formula; symmetry; functional; formation enthalpy [eV atom⁻¹]
Sc3ZrCu4 intermetallic; P4332, cubic; ML-r²SCAN; -0.20
ScN2H6Cl3; P-1, triclinic; ML-r²SCAN+rVV10; -1.15
yttrium zinc carbide Y4ZnC3; P63/mmc, hexagonal; ML-r²SCAN; -0.36
manganese copper nickel oxide Mn2Cu3NiO6; Pnnm, orthorhombic; ML-HSE06; -1.30
copper molybdenum oxide Cu2Mo2O5; C2/c, monoclinic; ML-r²SCAN; -1.49
lanthanum ruthenium copper carbide La2RuCuC; P-3c1, trigonal; ML-r²SCAN; -0.23
Sc16C8SeS7; Fd-3m, cubic; ML-r²SCAN; -1.50
calcium thorium nitride Ca3ThN3; Pm-3m, cubic; ML-r²SCAN+rVV10; -1.29